Surrogate-model predictions

Task: estimate the surrogate r²SCAN+rVV10 result for PdGa(111) on a HfTe2(0001) substrate.
Answer: work of separation 1.15 J/m²

Task: estimate the surrogate r²SCAN+rVV10 result for Fm-3m KCl(100) on I4/mmm Ca4P2O(110).
Answer: work of separation 0.39 J/m²

Task: estimate the surrogate r²SCAN+rVV10 result for TiIr3(111) on a FeP2(001) substrate (remark: this method failed a lab check: work of separation).
Answer: work of separation 4.4 J/m²

Task: estimate the surrogate r²SCAN+rVV10 result for Ti5Al2C3(0001) on a Tm(10-11) substrate.
Answer: work of separation 3.03 J/m²

Q: What does surrogate r²SCAN+rVV10 give for P4/mbm Hf3Ge2(110) on I4/mmm NbGa3(101)?
A: The work of separation is 3.68 J/m².

Task: estimate the surrogate r²SCAN+rVV10 result for Si(110) on a Cu2ZnGeSe4(001) substrate.
Answer: work of separation 0.9 J/m²

Task: estimate the surrogate r²SCAN+rVV10 result for Co2FeGa(100) on a PbZrO3(001) substrate (remark: this method failed a lab check: work of separation).
Answer: work of separation 2.28 J/m²

Task: estimate the surrogate r²SCAN+rVV10 result for Be(0001) on a LaSF(001) substrate (remark: this method failed a lab check: work of separation).
Answer: work of separation 0.7 J/m²

Q: What does surrogate r²SCAN+rVV10 give for SrTl(111) on a Tc(0001) substrate?
A: The work of separation is 2.3 J/m².

Task: estimate the surrogate r²SCAN+rVV10 result for AlB2-type YSi2(10-10) on a Th2N2Te(103) substrate (remark: this method failed a lab check: work of separation).
Answer: work of separation 1.08 J/m²

Q: What does surrogate r²SCAN+rVV10 give for Dy(0001) on a CaAgP(0001) substrate (remark: this method failed a lab check: work of separation)?
A: The work of separation is 1.89 J/m².

Q: What does surrogate r²SCAN+rVV10 give for BaSrTi2O6(110) [perovskite (100)] on a LaCuOS(102) substrate?
A: The work of separation is 1.49 J/m².

Task: estimate the surrogate r²SCAN+rVV10 result for Li3PO4(110) covered by Ti(0001) (remark: this method failed a lab check: a work of adhesion's change between two substrates).
Answer: work of separation 0.98 J/m²

Q: What does surrogate r²SCAN+rVV10 give for HfRu(110) on an Y2BiO2(001) substrate?
A: The work of separation is 2.52 J/m².

Task: estimate the surrogate r²SCAN+rVV10 result for Sn(100) on an In(110) substrate.
Answer: work of separation 0.9 J/m²

Q: What does surrogate r²SCAN+rVV10 give for NiGe(011) covered by CoAl(110) (remark: this method has passed no lab check, and failed one on pairs that react)?
A: The work of separation is 2.65 J/m².